ML-r²SCAN predicts that SnFeSi2O6 (C2/c) has a predicted bandgap of 1.22 eV.

ML-r²SCAN gives YVPt$_{2}$Sn$_{2}$ (Pmn2$_{1}$) a G-modulus of 52 GPa.

ML-r²SCAN+rVV10 with HSE06 band edges predicts that the Au interstitial in CdZn$_{4}$Te$_{4}$S (Imm2) (in the growth that favours it most) (remark: further charges may be stable) has a ΔH$_{f}$ (E$_{F}$ = E$_{VBM}$ + E$_{g}$/2) of 1.54 eV.

ML-r²SCAN+rVV10 with HSE06 band edges predicts that the LuNbO$_{4}$ (110) (C2/c)/TbAsO$_{4}$ (100) (I4$_{1}$/amd) interface (remark: 4f levels left out) has an E$_{v}$(LuNbO$_{4}$) - E$_{v}$(TbAsO$_{4}$) of 1.06 eV.

ML-r²SCAN predicts that Sr$_{3}$Li$_{5}$TiPt$_{3}$Cl$_{21}$ (P1) has a G-modulus of 7.2 GPa.

ML-r²SCAN gives the (100) face of YMg$_{11}$In (C2/m) a workfunction of 3.66 eV.

ML-r²SCAN predicts that magnesium aluminum titanium oxynitride glass (Al/(Mg+Al+Ti) = 0.32, Ti/(Mg+Al+Ti) = 0.05, N/(N+O) = 0.1) (remark: a learned potential made the glass) has a formation energy per atom (ΔE$_{f}$) of -2.71 eV atom⁻¹.

ML-r²SCAN gives the (111) face of pyrochlore gadolinium zirconate a surface energy γ of 1.11 J/m².